Estimated by a model fitted to DFT

| formula | theory | remark | result |
|---|---|---|---|
| Cr(110) deposited on Ta2Si(112) (CuAl2 structure) | estimated r2SCAN+rVV10 | this method has passed no lab check, and failed one on pairs that react | ideal work of separation (W_sep) 4.1 J/m2 |
| tetragonal WSi2(001) covered by cubic YSe(100) | estimated r2SCAN+rVV10 | - | separation work 1.9 J/m2 |
| tetragonal V3B2(100) covered by C15 PrPt2(110) | estimated r2SCAN+rVV10 | - | separation work 4.1 J/m2 |
| hexagonal KSnAs(10-10) covered by monoclinic Pd7Se2(001) | estimated r2SCAN+rVV10 | this method failed a lab check: work of separation | separation work 1.4 J/m2 |